Estimates for ideal, clean interfaces

compound & theory & remark & work of separation W$_{sep}$ [J m-2] \\
\hline
rock-salt potassium fluoride (100)/orthorhombic strontium metavanadate (001) & ML-predicted r2SCAN+rVV10 & - & 0.34 \\
cubic hafnium dodecaboride (111)/fcc silver(111) & ML-predicted r2SCAN+rVV10 & - & 2.36 \\
fcc gold(110)/tetragonal CuAu(001) & ML-predicted r2SCAN+rVV10 & - & 3.34 \\
Fm-3m Co(100) on P-3m1 SnSe2(0001) & ML-predicted r2SCAN+rVV10 & this method failed a lab check: work of separation & 2.25 \\
Fm-3m Pb(100) on Cmce Bi2TeO6(010) & ML-predicted r2SCAN+rVV10 & this method failed a lab check: work of separation & 0.95 \\
antimony(0001) in contact with zinc blende-type silicon carbide (110) & ML-predicted r2SCAN+rVV10 & this method failed its lab check & 1.18 \\
rhombohedral Ti$_8$C$_5$(01$\bar{1}$2)/rock-salt terbium arsenide (100) & ML-predicted r2SCAN+rVV10 & - & 2.32 \\
cubic potassium hexafluorosilicate (110)/orthorhombic bismuth sulfide (100) & ML-predicted r2SCAN+rVV10 & - & 0.23 \\
Fm-3m NdTe(100) on R-3m Bi(01-15) & ML-predicted r2SCAN+rVV10 & - & 0.72 \\
rhombohedral zinc metatitanate (0001)/γ-AgI(111)A & ML-predicted r2SCAN+rVV10 & - & 0.51 \\
antiperovskite Ti$_3$AlN(110)/cubic barium magnesium tungstate (110) & ML-predicted r2SCAN+rVV10 & this method failed a lab check: work of separation & 2.62 \\
cubic niobium-germanium(110)/fcc nickel(100) & ML-predicted r2SCAN+rVV10 & - & 4.54 \\
anti-ThCr2Si2-type Gd$_2$BiO$_2$(001)/tetragonal PZT 50/50 (100) [perovskite (110)] & ML-predicted r2SCAN+rVV10 & this method failed a lab check: work of separation & 2.16 \\
hcp lutetium(0001)/cubic YPd$_3$(100) & ML-predicted r2SCAN+rVV10 & - & 4.5 \\
orthorhombic dicalcium stannide (100)/hexagonal aluminum nitride (10$\bar{1}$0) & ML-predicted r2SCAN+rVV10 & - & 1.65 \\
Fm-3m TaC(100) on P4/mcc NbTe4(100) & ML-predicted r2SCAN+rVV10 & - & 0.77 \\
body-centered tetragonal indium(001)/marcasite-type copper diselenide (010) & ML-predicted r2SCAN+rVV10 & - & 1.09 \\
cubic BaMoO$_3$(111)/hexagonal barium nickelate (10$\bar{1}$0) & ML-predicted r2SCAN+rVV10 & this method failed a lab check: work of separation & 3.63 \\
Pm-3m LuPd(110) on Aea2 Si2CN4(100) & ML-predicted r2SCAN+rVV10 & this method failed a lab check: work of separation & 2.06 \\
hexagonal titanium diboride (10$\bar{1}$2)/cubic cobalt monosilicide (100) & ML-predicted r2SCAN+rVV10 & - & 3.94 \\
α-V$_2$C(010)/hexagonal tantalum diboride (10$\bar{1}$1) & ML-predicted r2SCAN+rVV10 & - & 4 \\
monoclinic Pt$_3$Si(10$\bar{1}$)/α-Pt$_2$Si(112) & ML-predicted r2SCAN+rVV10 & - & 3.06 \\
tetragonal dimolybdenum boride (001)/monoclinic Sr$_2$Ru$_3$O$_{10}$(10$\bar{1}$) & ML-predicted r2SCAN+rVV10 & - & 5.38 \\
Pm-3m ErMg(100) on Fm-3m CaF2(110) & ML-predicted r2SCAN+rVV10 & this method failed a lab check: work of separation & 1.16 \\
cobalt aluminide (110) in contact with iridium oxide (101) & ML-predicted r2SCAN+rVV10 & this method has passed no lab check, and failed one on pairs that react & 3.57 \\
cubic scandium trialuminide (111)/orthorhombic AuSn$_4$(001) & ML-predicted r2SCAN+rVV10 & - & 1.38 \\
P-3m1 PtSe2(0001) on P4/mmm TaRu(101) & ML-predicted r2SCAN+rVV10 & - & 2.05 \\
Pm-3m CoAl(100) on Fddd TiSi2(111) & ML-predicted r2SCAN+rVV10 & - & 5.42 \\
P6/mmm CoSn(20-21) on Pnma Sr2Si(010) & ML-predicted r2SCAN+rVV10 & this method failed a lab check: work of separation & 1.93 \\
titanium disilicide (010) (Fddd)/tetragonal lithium hydroxide (001) & ML-predicted r2SCAN+rVV10 & this method failed a lab check: work of separation & 0.32 \\
Im-3m W(110) on I-42d AgAlTe2(110) & ML-predicted r2SCAN+rVV10 & this method failed a lab check: work of separation & 2.01 \\
bcc niobium(111)/cubic gallium arsenide (111)A & ML-predicted r2SCAN+rVV10 & this method failed a lab check: work of separation & 3.45 \\